Surrogate-model predictions

P63/mcm Sc5Si3(10-10) on Pbcn CaNb2O6(100) | ML-r2SCAN+rVV10 (remark: this method failed a lab check: work of separation) | interface separation energy: 1.64 J m-2
Pm-3m TmAu(110) on P4/mbm V3B2(110) | ML-r2SCAN+rVV10 | interface separation energy: 3.3 J m-2
Fm-3m InTe(100) on P4132 Nb3Al2C(100) | ML-r2SCAN+rVV10 | interface separation energy: 1.95 J m-2
Rh(111) on NiGe(210) (MnP structure) | ML-r2SCAN+rVV10 (remark: this method has passed no lab check, and failed one on pairs that react) | work of interfacial separation per unit area: 3.54 J m-2